Machine-learning estimates, not calculations

## film of TiGe2 (010) (Fddd) on YSi (001) (Cmcm)
ML-r²SCAN+rVV10 results
work of separation: 1.9 J/m2

## film of MgPd (100) (Pm-3m) on HfS2 (0001) (P-3m1)
ML-r²SCAN+rVV10 results
remark: this method failed a lab check: work of separation
work of separation: 1.2 J/m2

## film of Li (100) (Im-3m) on FeSi (100) (P213)
ML-r²SCAN+rVV10 results
remark: this method failed a lab check: work of separation
work of separation: 2.3 J/m2

## film of Al6Ge5 (10-11) (R-3c) on CaPdF6 (01-12) (R-3)
ML-r²SCAN+rVV10 results
work of separation: 4.2 J/m2

## film of HfTe2 (0001) (P-3m1) on Ca (111) (Fm-3m)
ML-r²SCAN+rVV10 results
work of separation: 1.7 J/m2

## Fd-3m TiW(100) [bcc (100)] on Fd-3m NdMg2(111)
ML-r²SCAN+rVV10 results
work of separation: 2.6 J/m2

## film of YbSi2 (11-20) (P6/mmm) on PdCu3 (100) (Pm-3m)
ML-r²SCAN+rVV10 results
work of separation: 2.9 J/m2

## film of YNiBi (110) (F-43m) on Cu3VS4 (110) (P-43m)
ML-r²SCAN+rVV10 results
work of separation: 1.5 J/m2

## film of Mn2Au (103) (I4/mmm) on TbHg (100) (Pm-3m)
ML-r²SCAN+rVV10 results
work of separation: 2.8 J/m2

## film of TaIr3 (111) (Pm-3m) on KPrTe2 (0001) (R-3m)
ML-r²SCAN+rVV10 results
remark: this method failed a lab check: work of separation
work of separation: 0.6 J/m2

## Pm-3m ScRh3(111) on R-3c Ga2O3(0001)
ML-r²SCAN+rVV10 results
remark: this method failed a lab check: work of separation
work of separation: 2.3 J/m2

## P4/mbm YB4(110) on Pm-3m ThRh3(100)
ML-r²SCAN+rVV10 results
work of separation: 4.8 J/m2

## film of HfMo2 (111) (Fd-3m) on K2SiF6 (111) (Fm-3m)
ML-r²SCAN+rVV10 results
remark: this method failed a lab check: work of separation
work of separation: 1 J/m2

## film of CdTe (111)A (F-43m) on CsS (010) (Immm)
ML-r²SCAN+rVV10 results
work of separation: 0.4 J/m2

## film of RuB2 (001) (Pmmn) on Cu2ZnSiS4 (010) (Pmn21)
ML-r²SCAN+rVV10 results
remark: this method failed a lab check: work of separation
work of separation: 1.8 J/m2

## film of Ni2Si (101) (Pnma) on Bi2Te2S (0001) (R-3m)
ML-r²SCAN+rVV10 results
remark: this method failed a lab check: work of separation
work of separation: 1.1 J/m2

## film of Ta2Ni (211) (I4/mcm) on Si (100) (Fd-3m)
ML-r²SCAN+rVV10 results
remark: this method failed a lab check: work of separation
work of separation: 4 J/m2

## HfO2 (−111) (baddeleyite type)–Y (0001) interface
ML-r²SCAN+rVV10 results
remark: this method failed a lab check: a work of adhesion's change between two substrates
work of separation: 1.9 J/m2

## Nb-terminated aluminium diboride-type NbB2 (0001)–Pt3Sn (111) interface
ML-r²SCAN+rVV10 results
remark: this method has passed no lab check, and failed one on pairs that react
work of separation: 4.9 J/m2

## R-3m Ti8C5(01-12) on R32 Ni3Se2(10-11)
ML-r²SCAN+rVV10 results
work of separation: 2.5 J/m2

## film of Sb2Te (0001) (P-3m1) on Ni (100) (Fm-3m)
ML-r²SCAN+rVV10 results
work of separation: 2 J/m2

## film of Pt3Si (11-1) (C2/m) on Na3P (10-10) (P63/mmc)
ML-r²SCAN+rVV10 results
remark: this method failed a lab check: work of separation
work of separation: 1.6 J/m2

## film of Ta3Al2C (110) (P4132) on CaSnO3 (10-14) (R-3)
ML-r²SCAN+rVV10 results
remark: this method failed a lab check: work of separation
work of separation: 2.2 J/m2

## fluorite-type CeO2 (111)–Ti (0001) interface
ML-r²SCAN+rVV10 results
remark: this method failed a lab check: a work of adhesion's change between two substrates
work of separation: 3.9 J/m2

## film of PdCu3 (100) (Pm-3m) on Al (110) (Fm-3m)
ML-r²SCAN+rVV10 results
work of separation: 3.4 J/m2

## film of SrV2O6 (100) (Pnma) on PtS2 (0001) (P-3m1)
ML-r²SCAN+rVV10 results
work of separation: 0.2 J/m2

## film of TaSb2 (10-1) (C2/m) on Li (110) (Im-3m)
ML-r²SCAN+rVV10 results
work of separation: 1.8 J/m2

## R-3m AgInO2(01-12) on P-4m2 Ga2AsP(100) [zincblende (110)]
ML-r²SCAN+rVV10 results
work of separation: 0.9 J/m2

## film of LaSn3 (110) (Pm-3m) on NbSi2 (10-10) (P6222)
ML-r²SCAN+rVV10 results
work of separation: 2.4 J/m2

## film of Cs (110) (Im-3m) on ZrPtGe (101) (Pnma)
ML-r²SCAN+rVV10 results
work of separation: 1 J/m2

## P-3m1 La2O3(0001) on R-3m RbHoO2(10-11)
ML-r²SCAN+rVV10 results
work of separation: 0.7 J/m2

## Co2Si-type Ni2Si (101)–Hf (0001) interface
ML-r²SCAN+rVV10 results
remark: this method has passed no lab check, and failed one on pairs that react
work of separation: 4.5 J/m2